Estimates, from a fitted model

For each compound: ML-estimated band gap energy [electronvolts]; ML-estimated enthalpy of formation [eV/at.]; ML-estimated atomic volume Ω [Å³]; ML-estimated thermal conductivity [W/(cm K)]
Cl3 Cs1 Zn1 is 6.4 -1.88 30.5 0.0061
Ba2ErAg5S6 is 1.9 -1.20 23.0 0.00474
Cs1 Te2 Y1 is 2.5 -1.63 38.8 0.0136
Li2 Se4 Si1 Zn1 is 3.1 -1.01 22.5 0.0231
B3 Cs2 H12 Rb1 is 6.6 -0.41 15.12 0.0150
Br6 Ho1 Na3 is 5.1 -1.98 30.4 0.0072
Cs₂AgBi₀.₄Sb₀.₆Br₆ is 2.1 -1.23 36.0 0.00336
Ga₁.₀₃Sb₀.₉₇Se₀.₁₅ is 0.68 -0.26 28.0 0.076
rhombohedral FePS₁.₂₄Se₁.₇₆ (R3̄, No. 148) is 1.4 -0.38 21.2 0.054
TlInSe₀.₂Te₁.₈ is 0.8 -0.41 31.9 0.00362
Rb3K(MoO4)2 is 4.8 -2.22 19.44 0.0138
Hg0.1Zn0.9Te2 is 1.0 -0.34 28.7 0.0103
P1 Sb1 Se1 is 1.2 -0.14 25.4 0.0189
Sr₁.₇Ba₀.₃ZnO₂Cu₂Se₂ is 2.2 -1.67 17.22 0.0147
monoclinic PH₇.₆₈F₀.₃₂C₅N₃O₆ (P2₁/c, No. 14) is 4.2 -0.62 9.93 0.0229
InRb0.15Na0.85S2 is 2.8 -1.07 22.1 0.0162
O16 Rb2 Re3 Se3 is 3.1 -1.47 16.04 0.0138
H1 Nd1 O2 is 5.1 -2.81 12.18 0.0306
Nb2 Pd1 S6 is 0.8 -0.90 18.96 0.130
In1 O5 Sc1 Zn2 is 3.5 -2.42 12.22 0.106
B2 O10 Ti3 Tl2 is 3.1 -2.67 12.66 0.0185
Ca3Al3NbGe2O14 is 4.7 -3.02 12.32 0.0161
I₁.₃₂Br₀.₆₈Pb is 2.7 -0.71 37.4 0.00455
Bi₂Se₀.₉₅Te₂.₀₅ is 0.25 -0.20 32.4 0.0101
Y2CoO4 is 3.0 -3.14 12.98 0.0384
Na14Zr3Te5O28 is 3.8 -2.14 12.64 0.0205
triclinic Ag2 S3 Se1 Sn1 Zn1 (P1, No. 1) is 1.8 -0.47 23.5 0.0067
Cs₀.₄₂Rb₀.₅₈SnI₃ is 1.4 -0.99 43.7 0.00299
Rb₁.₅₆Ni₀.₇Ti₇.₃O₁₆ is 2.6 -3.08 12.34 0.0199
orthorhombic Ca1 O6 Pr2 Ti1 (Pnma, No. 62) is 3.6 -3.59 13.32 0.0210
Ba3NdScSe6 is 1.9 -2.20 29.2 0.0070
Ga₀.₉₈Al₀.₀₂N is 3.4 -0.75 11.48 0.71